{"compound": "amorphous As16Ge5Nb79", "method": "ML-r²SCAN with HSE06's shift", "remark": "a learned potential made the glass; this method failed a lab check", "predicted E_Tauc [eV]": 2.84}
{"compound": "amorphous Ge14Se11Te75", "method": "ML-r²SCAN with HSE06's shift", "remark": "a learned potential made the glass; this method failed a lab check", "predicted E_Tauc [eV]": 0.66}
{"compound": "amorphous Hf0.7La0.25Al0.05OxNy (N/(N+O) = 0.36)", "method": "ML-r²SCAN with HSE06's shift", "remark": "a learned potential made the glass; this method failed a lab check", "predicted E_Tauc [eV]": 3.51}
{"compound": "amorphous In57Se10Te33", "method": "ML-r²SCAN with HSE06's shift", "remark": "a learned potential made the glass; this method failed a lab check", "predicted E_Tauc [eV]": 0.39}